Estimates, from a fitted model

# ML-estimated thermal conductivity k [W/m·K]; ML-estimated bulk modulus B [GPa]; ML-estimated heat of formation [eV per atom]; ML-estimated highest phonon frequency [wavenumbers]; ML-estimated average volume per atom [Å^3]
NdSbPd: 1.62, 86, -1.19, 170, 23.5
Gd2GeO5: 2.79, 102, -3.21, 820, 14.13
YbYK2F8: 2.19, 55, -3.95, 493, 15.27
ZnSnP1.3As0.7: 3.46, 68, -0.29, 343, 23.4
ZnGeSb2: 7.4, 57, -0.08, 237, 28.1
MnFeSi0.1P0.9: 3.92, 145, -0.55, 474, 11.94
Re3S4Cl: 2.32, 26.1, -0.65, 489, 21.0
CoMn2Si: 10.2, 196, -0.35, 342, 11.43
GdZn3As3: 2.62, 63, -0.64, 238, 21.2
Cu3S2I2: 1.17, 35.4, -0.25, 376, 23.3
Tl0.98K0.02SbO2: 1.61, 25.8, -1.19, 605, 19.73
LiCsSe: 1.00, 20.8, -1.39, 329, 29.4
Ho1.99Cu0.01S3: 1.93, 83, -2.34, 336, 22.6
Cs6Eu3S2Se7Zn3: 0.76, 23.5, -1.58, 269, 34.3
SnGa2SrS6: 0.99, 39.6, -1.13, 400, 23.5
SnH2: 7.4, 10.7, 0.20, 2098, 16.87
Hg5P3F: 1.23, 47.1, -0.23, 390, 21.6
Eu2S3: 1.92, 81, -2.18, 283, 22.3
Sr2Bi2O2S2.9F0.1 (C2/m): 0.98, 46.5, -1.68, 590, 22.6
MnTe3P: 3.39, 28.4, -0.26, 436, 28.6
RuTl3Y3CaO9: 1.46, 89, -2.48, 672, 15.61
Ge0.97Au0.03: 12.0, 67, 0.04, 270, 21.7
Al12Ce2As7: 10.4, 74, -0.53, 390, 20.2
Al3.89C2.2N0.8: 11.9, 180, -0.54, 861, 11.14